# Neural-network predictions (not calculations)

We ran ML-r²SCAN+U on NiCr₂V₃(PO₄)₆ (space group P1) and found that its electron band mass is 23 mₑ.
When Ge₉As₁₈Te₁₄Se₅₉ glass (at.%) is calculated with ML-r²SCAN+rVV10 (remark: a learned potential made the glass), the density ρ is 4.5 g/cc.
We ran ML-r²SCAN+rVV10 on K₂Cd₂Te₃ (space group C2/c) and found that its E_f is -0.9 eV per atom.
We ran ML-r²SCAN+rVV10 on FeCoSe₃ (space group Pma2) and found that its plasma frequency is 1.7 eV.
We ran ML-r2SCAN on Er5Sb2 (space group Cmcm) and found that its bulk modulus is 64 GPa.
We ran ML-r2SCAN on a ScH₂/GaAs(001) stack and found that its γ_int is 0.1 J m-2.
When (HfO₂)₀.₈₃(SrO)₀.₁₁(ZrO₂)₀.₀₆ glass is calculated with ML-r²SCAN with HSE06's shift (remark: a learned potential made the glass; this method failed a lab check), the predicted Tauc gap is 5.5 eV.
When the (101) FeGa surface (space group Cmmm) is calculated with ML-r2SCAN, the vacuum work function is 4.6 eV.
When Hf5V6NiAu5 (space group P42/mmc) is calculated with ML-r2SCAN, the bulk modulus is 147 GPa.
When Cmmm Nb₅B₆(010)/Cmcm ZrSi₂(021) is calculated with ML-r²SCAN+rVV10 (remark: this method failed a lab check), the interface separation energy is 4.0 J m-2.
We ran ML-r2SCAN on CrW2O6 (space group P42/mnm) and found that its α_V/3 at 300 K is 4 ppm/°C.
We ran ML-HSE06 on (SiO₂)₀.₇₁₈(Al₂O₃)₀.₂₈₂ glass (remark: a learned potential made the glass) and found that its predicted band gap E_g including band-tail states is 5.8 eV.
When the (121) Ca₅Al₂ surface (space group Ibam) is calculated with ML-r2SCAN, the vacuum work function is 2.8 eV.
We ran ML-r2SCAN on Tl2Pd5Pt5Au (space group C2/m) and found that its elastic shear modulus is 44 GPa.
When YTi5Zn6Cu2 (space group Immm) is calculated with ML-r2SCAN, the plasma frequency is 2.2 eV.
When the (010) MnBe₂Te₃ surface (space group Cmc2₁) is calculated with ML-r2SCAN, the VBM depth below vacuum is 5.5 eV.